Surrogate-model predictions for materials that may not exist.

Calculations on Mn2FeTe4 (P4/mmm) with ML-HSE06 yield an estimated band gap of 0.00 eV.
Calculations on LiAlC (P63mc) with ML-HSE06 yield an estimated band gap of 2.52 eV.